Compound & Space group & Case & Functional & Remark & Result \\
\hline
Nb$_3$B$_2$(100) [P4/mbm]/Ba$_3$In$_2$O$_6$(001) [I4/mmm] stack & - & - & ML-r2SCAN+rVV10 with HSE06 band edges & this method failed a lab check & n-type Schottky barrier height -0.4 eV \\
hexagonal ZrRuSi & P$\bar{6}$2m & (20$\bar{2}$1) surface & ML-r2SCAN meta-GGA & - & γ$_{surf}$ 2.3 J m-2 \\
monoclinic CsMoP$_2$O$_7$ & P2$_1$/c & - & ML-r2SCAN+U & - & E$_f$ -2.5 eV/atom \\
orthorhombic CrRuSbO$_6$ & Cmcm & Ru diffusion via vacancies, ion charge: 1, path: the easiest & ML-r2SCAN+U on a learned potential's paths & - & migration energy barrier 3.1 eV \\